Estimates for ideal, clean interfaces

Crystal & Theory & Remark & Work of separation [J m⁻²] \\
\hline
tetragonal TiAl$_{3}$(112) on cubic Cu$_{3}$Au(100) & ML-predicted r²SCAN+rVV10 & - & 3.67 \\
tetragonal Sn(101) on orthorhombic SrZnO$_{2}$(100) & ML-predicted r²SCAN+rVV10 & this method failed a lab check: work of separation & 0.75 \\
tetragonal Ba$_{2}$Nb$_{5}$O$_{9}$(001) on monoclinic Ba$_{2}$ZnO$_{3}$(001) & ML-predicted r²SCAN+rVV10 & this method failed a lab check: work of separation & 1.47 \\
MAX-phase Ti$_{2}$AlN(0001) on tetragonal ZrSiS(001) & ML-predicted r²SCAN+rVV10 & - & 3.18 \\
fcc Pd(110) on cubic Pd$_{3}$Sn(100) & ML-predicted r²SCAN+rVV10 & - & 3.16 \\
Pnma ZrGe(110) on I4/mmm In(110) & ML-predicted r²SCAN+rVV10 & - & 1.58 \\
B2 ErMg(110) on orthorhombic HfSi$_{2}$(010) & ML-predicted r²SCAN+rVV10 & - & 3.07 \\
Ta(110) on Nb2O5(100) (B-type pentoxide structure) & ML-predicted r²SCAN+rVV10 & this method failed a lab check: a work of adhesion's change between two substrates & 3.29 \\
hexagonal MoSe$_{2}$(0001) on cubic KMgF$_{3}$(100) & ML-predicted r²SCAN+rVV10 & - & 0.36 \\
cubic Nb$_{3}$Ge(110) on cubic Lu$_{2}$Ti$_{2}$O$_{7}$(110) & ML-predicted r²SCAN+rVV10 & this method failed a lab check: work of separation & 1.79 \\
tetragonal Ta$_{3}$B$_{2}$(110) on orthorhombic Ag$_{3}$Sn(001) & ML-predicted r²SCAN+rVV10 & - & 3 \\
cubic ZrRh$_{3}$(110) on cubic HoTl(110) & ML-predicted r²SCAN+rVV10 & - & 4.19 \\
WC-type MoP(0001) on tetragonal BaCu$_{2}$O$_{2}$(001) & ML-predicted r²SCAN+rVV10 & this method failed a lab check: work of separation & 2.16 \\
R-3 BaSnF6(01-12) on Immm K2PtS2(001) & ML-predicted r²SCAN+rVV10 & - & 0.38 \\
rhombohedral Ti$_{5}$Al$_{2}$C$_{3}$(0001) on orthorhombic Al$_{4}$CO$_{4}$(110) & ML-predicted r²SCAN+rVV10 & this method failed a lab check: work of separation & 1.84 \\
monoclinic Ga$_{2}$Se$_{3}$(010) on rhombohedral KLaO$_{2}$(0001) & ML-predicted r²SCAN+rVV10 & - & 0.26 \\